# Machine-learning estimates for possibly hypothetical materials

Ba6Te7Se3S [C2/m], T/K = 300; ML-r2SCAN+rVV10; isotopically pure κ_ph: 0.92 W/mK
Ca in contact with β-Ga2O3(100); ML-r2SCAN with HSE06 band edges (remark: this method failed a lab check); n-type Schottky barrier height: 0.01 eV
face-centered cubic palladium, dilute Ti dopant; ML-r²SCAN; heat of solution ΔH_sol from the pure element: -3.23 eV
IrBa2O5 [Pnma], T/K = 300; ML-r²SCAN; isotopically pure κ_ph: 1.68 W/mK
Sr2CaO3 [C2/c], O migration by the vacancy mechanism, charge: -2, path: the easiest; ML-r2SCAN on a learned potential's paths; activation barrier for hopping: 1.14 eV
RhPdKSe3S [Imma]; ML-r²SCAN; conduction-band effective mass: 0.42 m₀
InU2Rb2O8(001) slab [P21/c]; ML-r²SCAN; IP: 3.38 eV
Sr2Al2Zn14Ni7Pt2 [Cm]; ML-r²SCAN; predicted energy band gap: 0.00 eV
W2Sn6Ti6Zr14N7 [R3]; ML-vdW-DF-cx; formation energy: -1.03 eV/atom
amorphous In68Ga19Y13 oxide; ML-r2SCAN+rVV10 (remark: a learned potential made the glass); ρ: 6.39 g/cm^3
ScNiGa2 in contact with GaN(10-10); ML-r2SCAN with HSE06 band edges (remark: this method failed a lab check); n-type Schottky barrier height: 0.90 eV
indium orthoniobate [P21/c], Nb-site W (WNb), at the chemical potential limit most favorable to the defect; ML-r2SCAN with HSE06 band edges (remark: further charges may be stable); formation energy with the Fermi level at midgap: -1.32 eV
Zn2SeO [P-4m2], Se-site N (NSe); ML-HSE (remark: further charges may be stable); (0/-) CTL above the VBM: 0.38 eV
Ni5O8 [P2/m], (011) surface; ML-r2SCAN+U; IP: 6.39 eV
AlAs0.125P0.875/GaAs0.5625P0.4375 on GaAs0.375P0.625(001); ML-HSE06 + SOC (remark: this method failed a lab check); electron barrier from AlAs0.125P0.875 into GaAs0.5625P0.4375: 0.66 eV
Fm-3m ScS(100) on R-3c InF3(10-14); ML-r2SCAN+rVV10 with HSE06 band edges (remark: this method failed a lab check); n-type Schottky barrier height: 0.12 eV
amorphous Ga0.6Ti0.4O1.46N0.16 in contact with monolayer WSe2; ML-r2SCAN with hybrid band edges (remark: a learned potential made the glass; this method failed a lab check); electron barrier from WSe2 into Ga0.6Ti0.4O1.46N0.16: 0.23 eV
film of R-3m TlSbTe2(10-14) on P63mc GaN(11-20); ML-r2SCAN+rVV10 with HSE06 band edges; hole barrier from TlSbTe2 into GaN: 1.76 eV
BeCu2O2 [I41/acd], (Be_Cu + Cu_Be) defect complex, charge: 0; ML-r²SCAN; ΔE for site exchange of a nearby atom pair: 2.34 eV
Mg2GeTiN4 [P21]; ML-r²SCAN; ε_s: 10.2
In0.0625Al0.75Ga0.1875N/AlN interface grown on Al0.4375Ga0.5625N(10−10); ML-HSE06 + SOC (remark: this method failed a lab check); hole barrier from In0.0625Al0.75Ga0.1875N into AlN: 0.31 eV
Hg0.125Zn0.375Mg0.5S0.4375Se0.5625/Al0.375Ga0.625As on ZnSe0.8125Te0.1875(110); ML-HSE06 + SOC (remark: this method failed a lab check); hole barrier from Hg0.125Zn0.375Mg0.5S0.4375Se0.5625 into Al0.375Ga0.625As: -1.33 eV
Ga4Be3Li6Si3Se3S15 [P-1], Si-site Ti (TiSi); ML-r2SCAN with HSE06 band edges (remark: further charges may be stable); (0/-) CTL above the VBM: 2.81 eV
Zr [P63/mmc], dilute Se solute; ML-r²SCAN; heat of solution ΔH_sol from the pure element: -1.16 eV
Ga3Y–amorphous HfSiO4 interface; ML-r²SCAN (remark: a learned potential made the glass); work per unit area to separate the interface without relaxation: 1.32 J/m²
Hf0.86Si0.12Al0.02O1.99 glass; ML-r2SCAN+rVV10 (remark: a learned potential made the glass); Young's modulus: 140 GPa
Ba3CaTa2O9 [P-3m1], (0001) surface; ML-r²SCAN; IP: 3.04 eV
Pt3Rh–amorphous HfO2 interface; ML-r²SCAN (remark: a learned potential made the glass; this method failed a lab check); effective work function: 5.06 eV
Th4CrNi2N7(001) slab [Immm]; ML-r2SCAN+rVV10; workfunction: 2.25 eV
elemental silver [R-3m], dilute Pt dopant; ML-r2SCAN+rVV10; heat of solution ΔH_sol from the pure element: 0.05 eV
Fd-3m Ge(100) on P-4m2 AlGaAs2(100) [zincblende (110)]; ML-r2SCAN+rVV10 with HSE06 band edges; hole barrier from Ge into AlGaAs2: 0.88 eV
HfBa2O4 [P42/ncm], Hf-site Y (YHf); an ML model of the study of a defect (r2SCAN, against HSE06's band edges, with one trapped carrier's self-interaction removed) (remark: further charges may be stable); defect formation energy (DFE) with E_F at the center of the band gap, under defect-favoring growth conditions: -0.18 eV